Rough figures, taken from calculations and perturbed at random.

Approximate DFT-HSE06 predicts the transition level (2+/−) below Ec for a pair made of a Mg substitutional on Ga and a C substitutional on N in gallium nitride GaN to be 2.21 eV.
If you need the transition level (0/2−) below Ec for Zn on In's site next to Zn on In's site in bixbyite In2O3 (Ia-3), approximate DFT-HSE06 gives about 1.05 eV.
Approximate DFT-HSE06 acceptor level (0/−) below Ec for Au on Si's site in diamond cubic Si (Fd-3m): 0.4 eV.
Approximate DFT-HSE06 acceptor level (0/−) below Ec for a pair made of an interstitial F atom and a N substitutional on O in monoclinic indium gallium zinc oxide InGaZnO4 (P2/m, no. 10, ordered alloy structure) (remark: N_O–F_i(0) can rearrange into a lower defect; the host may rearrange around N_O–F_i(0); N_O–F_i can rearrange into a lower defect): about 0.85 eV.
The approximate DFT-HSE06 prediction for the double donor level (2+/+) below Ec of a C substitutional on Ga in gallium nitride GaN is about 3.09 eV.
This section concerns a pair made of an interstitial K atom and a Sn substitutional on Si in low quartz (SiO2) (remark: the host may rearrange around Sn_Si–K_i(-1)), whose transition level (+/−) below Ec in approximate DFT-HSE06 is 3.82 eV.
Note that the approximate DFT-HSE06 donor level (+/0) below Ec for a pair made of a Li substitutional on Ga and a C substitutional on Ga in gallium nitride GaN is 3.1 eV.
Approximate DFT-HSE06 puts the transition level (+/2−) below Ec for a pair made of a Sc substitutional on Zr and a N substitutional on O in monoclinic ZrO2 (P21/c, no. 14) at about 3.48 eV.
For F on O's site next to Sn on In's site in InGaZnO4 (P2/m, an ordered alloy) (remark: at or just beyond a band edge in HSE06), the transition level (2+/0) below Ec expected from approximate DFT-HSE06 is about -0.2 eV.
According to approximate DFT-HSE06, the donor level (+/0) below Ec for Ti on Al's site next to Zr on Al's site in wurtzite AlN (P63mc) equals 1.92 eV.
According to approximate DFT-HSE06, the double donor level (2+/+) below Ec for a pair made of a Sr substitutional on Zr and a F substitutional on O in m-ZrO2 (remark: the host may rearrange around F_O–Sr_Zr(+2); the host may rearrange around F_O–Sr_Zr(+1)) equals about 4.93 eV.
Approximate DFT-HSE06 transition level (+/−) below Ec for a pair made of a Ga substitutional on Al and a Cl substitutional on O in alpha-Al2O3 (R-3c, no. 167): about 1.7 eV.
For Ti on Hf's site next to interstitial H in HfZrO4 (Pc, an ordered alloy), approximate DFT-HSE06 gives the transition level (0/2−) below Ec as 1.11 eV.
At the approximate DFT-HSE06 level, the double donor level (2+/+) below Ec for a pair made of a Ti substitutional on Al and a Ge substitutional on Al in aluminum nitride AlN is 2.7 eV.
